{"compound": "FrBaSb", "space_group": "Pnma, no. 62", "method": "ML-r2SCAN+rVV10", "directionally averaged lattice thermal conductivity κl at room temperature for a monoisotopic composition (Peierls–Boltzmann equation, r2SCAN) [W/(m·K)]": 0.56}
{"compound": "Sr8GaGe3P9", "space_group": "P21, no. 4", "method": "ML-r2SCAN+rVV10", "directionally averaged lattice thermal conductivity κl at room temperature for a monoisotopic composition (Peierls–Boltzmann equation, r2SCAN) [W/(m·K)]": 2.07}
{"compound": "Y2SSe2", "space_group": "Immm, no. 71", "method": "ML-r²SCAN", "directionally averaged lattice thermal conductivity κl at room temperature for a monoisotopic composition (Peierls–Boltzmann equation, r2SCAN) [W/(m·K)]": 7.0}
{"compound": "La2Sb3O9H3", "space_group": "Pnma, no. 62", "system": "temperature: 300", "method": "ML-r²SCAN", "directionally averaged lattice thermal conductivity κl at room temperature for a monoisotopic composition (Peierls–Boltzmann equation, r2SCAN) [W/(m·K)]": 1.45}